# Properties predicted by machine learning for possibly hypothetical materials (not simulated directly)

ML-r²SCAN+rVV10 predicts that C5H12BaCl2O11P2 (C2/m) has an estimated electronic band gap of 4.68 eV. ML-DFT (r2SCAN) predicts that Ag3Al5Sb (P2/m) has an estimated electronic band gap of 0.00 eV. ML-DFT (r2SCAN) gives AuYSc4 (Cmcm) an estimated electronic band gap of 0.00 eV. ML-DFT (r2SCAN) predicts that Ti21Al15Zn7Co5 (Pmmm) has an estimated electronic band gap of 0.00 eV. ML-DFT (r2SCAN) predicts that TeOCl4 (I4/m) has an estimated electronic band gap of 2.19 eV. ML-DFT (r2SCAN) predicts that Mn2Pt5Ge (Cmmm) has an estimated electronic band gap of 0.00 eV. ML-DFT (r2SCAN) gives Gd6SeO8 (P-1) an estimated electronic band gap of 3.05 eV. ML-DFT (r2SCAN) gives ScAlAg2As8 (P2/m) an estimated electronic band gap of 0.00 eV. ML-DFT (r2SCAN) predicts that Na4Cu3H3PdCl9 (R-3m) has an estimated electronic band gap of 0.09 eV. ML-DFT (r2SCAN) predicts that Sc8SbTe3 (P3m1) has an estimated electronic band gap of 0.00 eV. ML-r²SCAN+rVV10 predicts that FeGe2Te4 (I4/m) has an estimated electronic band gap of 0.00 eV. ML-DFT (r2SCAN) predicts that ScPd8In2 (C2/m) has an estimated electronic band gap of 0.00 eV.